Surrogate-model predictions

{"formula": "Ti8Se3(20-1)/ThIr5(10-10) stack", "xc": "ML-predicted r²SCAN+rVV10", "interfacial work of separation [J/m^2]": 5.69}
{"formula": "Ca(100)/cubic ZnS(100) stack", "xc": "ML-predicted r²SCAN+rVV10", "remark": "this method failed a lab check: work of separation", "interfacial work of separation [J/m^2]": 2.67}
{"formula": "Hf(10-11)/hexagonal Co(10-10) stack", "xc": "ML-predicted r²SCAN+rVV10", "interfacial work of separation [J/m^2]": 4.48}
{"formula": "Bi4Se3(0001)/ZrSi(001) stack", "xc": "ML-predicted r²SCAN+rVV10", "interfacial work of separation [J/m^2]": 1.36}
{"formula": "LaPd3(110)/InGaO3(11-20) stack", "xc": "ML-predicted r²SCAN+rVV10", "remark": "this method failed a lab check: work of separation", "interfacial work of separation [J/m^2]": 2.6}
{"formula": "PtGe(101)/Cu3Sn(021) stack", "xc": "ML-predicted r²SCAN+rVV10", "interfacial work of separation [J/m^2]": 2.22}
{"formula": "Cu2O(110)/Lu2Sn2O7(110) stack", "xc": "ML-predicted r²SCAN+rVV10", "interfacial work of separation [J/m^2]": 1.29}
{"formula": "Pd4S(100)/In(110) stack", "xc": "ML-predicted r²SCAN+rVV10", "interfacial work of separation [J/m^2]": 3}
{"formula": "Al(111)/CaNb2O4(010) stack", "xc": "ML-predicted r²SCAN+rVV10", "remark": "this method failed a lab check: work of separation", "interfacial work of separation [J/m^2]": 1.01}
{"formula": "cubic La(111)/SnSe2(0001) stack", "xc": "ML-predicted r²SCAN+rVV10", "remark": "this method failed a lab check: work of separation", "interfacial work of separation [J/m^2]": 3.13}
{"formula": "Ag(111)/AgGaTe2(110) stack", "xc": "ML-predicted r²SCAN+rVV10", "remark": "this method failed a lab check: work of separation", "interfacial work of separation [J/m^2]": 1.01}
{"formula": "TiAlN2(110) [rock salt (100)]/CuAlTe2(110) stack", "xc": "ML-predicted r²SCAN+rVV10", "remark": "this method failed a lab check: work of separation", "interfacial work of separation [J/m^2]": 0.72}
{"formula": "YbPd(110)/NdPt2(111) stack", "xc": "ML-predicted r²SCAN+rVV10", "interfacial work of separation [J/m^2]": 2.68}
{"formula": "β-W(111)/ThNi2(0001) stack", "xc": "ML-predicted r²SCAN+rVV10", "interfacial work of separation [J/m^2]": 5.93}
{"formula": "Fe3Al(111)/YN(100) stack", "xc": "ML-predicted r²SCAN+rVV10", "remark": "this method failed a lab check: work of separation", "interfacial work of separation [J/m^2]": 2.76}
{"formula": "YB6(110)/VB2(10-11) stack", "xc": "ML-predicted r²SCAN+rVV10", "interfacial work of separation [J/m^2]": 2.64}
{"formula": "I4/mmm TaNi2(001) on Pm-3m TbMg(110)", "xc": "ML-predicted r²SCAN+rVV10", "interfacial work of separation [J/m^2]": 3.35}
{"formula": "V3B4(110)/Pt(100) stack", "xc": "ML-predicted r²SCAN+rVV10", "interfacial work of separation [J/m^2]": 4.84}
{"formula": "NiSb(10-10)/ZrRu(110) stack", "xc": "ML-predicted r²SCAN+rVV10", "interfacial work of separation [J/m^2]": 2.68}
{"formula": "Al3Sc(111) deposited on NbN(110) (rock salt type)", "xc": "ML-predicted r²SCAN+rVV10", "remark": "this method has passed no lab check, and failed one on pairs that react", "interfacial work of separation [J/m^2]": 3.09}
{"formula": "SrAs(10-10)/Rh2S3(010) stack", "xc": "ML-predicted r²SCAN+rVV10", "interfacial work of separation [J/m^2]": 1.83}
{"formula": "Os(0001)/RbLaO2(0001) stack", "xc": "ML-predicted r²SCAN+rVV10", "remark": "this method failed a lab check: work of separation", "interfacial work of separation [J/m^2]": 0.57}
{"formula": "BaPdS2(010)/TmN(100) stack", "xc": "ML-predicted r²SCAN+rVV10", "interfacial work of separation [J/m^2]": 0.71}
{"formula": "Hf3Si2(100)/Si3Ge(112) [diamond structure (110)] stack", "xc": "ML-predicted r²SCAN+rVV10", "remark": "this method failed a lab check: work of separation", "interfacial work of separation [J/m^2]": 3.18}